Predictions of a model fitted to DFT for materials that may not exist (not first-principles results).

Q: What does ML-r²SCAN give for NiBBi (space group P4/nmm)?
A: The heat of formation is 0.02 eV/atom.

Q: What does ML-r2SCAN+rVV10 give for Li4MgBi2SiO4Se4 (space group P-42m)?
A: The heat of formation is -1.67 eV/atom.